# ML estimates for materials that may not exist

With ML-r2SCAN, we obtain for Y2NbRu2 (C2/c) an energy of formation of -0.3 eV/atom. Calculations on Sr3Co4In4 (I-43m) with ML-LDA yield an energy of formation of -0.1 eV/atom.